Estimated by a model fitted to DFT

- ceria (cerium(IV) oxide) (#225), C–N defect pair (C<sub>i</sub>–N<sub>i</sub>): ML-predicted HSE binding energy (positive if they attract) (C_i(+2) + N_i(-1) → C_i–N_i(+1)) 2.09 eV
- 4H-carborundum, N hopping between interstitial positions, singly positive: surrogate r²SCAN migration barrier 2.48 eV